## PdPtAgEu [F-43m]
ML-r2SCAN meta-GGA results
formation energy: -0.54 eV/atom

## Ga31Cu2Ni4 [P-1]
ML-r2SCAN meta-GGA results
formation energy: -0.06 eV/atom